Surrogate-model predictions

Within surrogate HSE06, the Pt-As pair (PtGe–AsGe) in diamond-cubic germanium is found to have a pair binding energy ((As_Ge-Pt_Ge)⁻ formed from As_Ge⁺ + Pt_Ge²⁻, energy released on pairing) of 0.83 eV.
Within ML-predicted HSE06, interstitial H next to interstitial K in 2H-MoS2 [P63/mmc] is found to have a pair binding energy (neutral pair from neutral constituents, energy released on pairing) of 1.04 eV.
The Pd-Ga pair (PdGe–GaGe) in zinc-blende Si0.5Ge0.5 (an ordered alloy) was studied in estimated HSE06, where its pair binding energy ((Ga_Ge-Pd_Ge)⁰ formed from Ga_Ge⁻ + Pd_Ge⁺, energy released on pairing) equals 0.37 eV.
The Na-La pair (NaGa–LaGa) in β-gallium(III) oxide [C2/m, #12] was studied in ML-HSE06, where its pair binding energy ((La_Ga-Na_Ga)⁺ formed from La_Ga⁰ + Na_Ga⁺, energy released on pairing) equals 0.71 eV.